According to ML-r²SCAN with HSE06 band edges, fluorine incorporated on the sulfur sublattice in InCuSeS (Cc, No. 9) (remark: further charges may be stable) has a (0/+1) CTL above the VBM of 0.98 eV.

At the ML-r²SCAN+rVV10 level, Pbam Y4C5(110) on Pm-3m NiAl(110) (remark: this method failed a lab check) shows a work of separation of 2.12 J/m^2.

According to ML-DFT-r2SCAN, La₄RePt₂ intermetallic (P2₁/m, No. 11) has a ΔHf of -0.69 eV per atom.

At the ML-r²SCAN+U+rVV10 level, Bi₃ReO₈ (bismuth rhenium oxide) (I2₁3, No. 199) shows an εs of 24.0.

At the ML-r²SCAN+rVV10 level, Ag₂Zn₂S₃ (silver zinc sulfide) (F222, No. 22) shows an effective mass of holes of 0.87 mₑ.

According to ML-DFT-r2SCAN, Zn₁₀V₃HO₁₅F₄ (C222₁, No. 20) has a CBM effective mass of 6.3 mₑ.

At the ML-DFT-r2SCAN level, Ca₄MgBi₃ intermetallic (P4/mmm, No. 123) shows a ΔHf of -0.84 eV per atom.

At the ML-DFT-HSE06 level, strontium incorporated on the silver sublattice in stannite-type AZTS (remark: further charges may be stable) shows a (0/+1) CTL above the VBM of 1.32 eV.

At the ML model of a dielectric-dependent hybrid + spin-orbit coupling level, SrZr0.25Hf0.75O3/K0.5Ag0.5TaO3 on CaSn0.25Ti0.75O3(001) (remark: this method failed a lab check) shows an Ev(SrZr₀.₂₅Hf₀.₇₅O₃) - Ev(K₀.₅Ag₀.₅TaO₃) of -0.66 eV.

According to ML-r²SCAN+rVV10, amorphous Fe46Al42W12 oxide (remark: a learned potential made the glass) has a ρ of 4.70 g/cc.

According to ML-r²SCAN+rVV10, the interface between Ag(111) and MoO₃(100) (remark: this method failed a lab check) has a work of separation of 0.71 J/m^2.

According to ML-DFT-r2SCAN, ScTa on amorphous HfSiO4 (remark: a learned potential made the glass) has a work of separation with slabs frozen at the interface geometry of 3.14 J/m^2.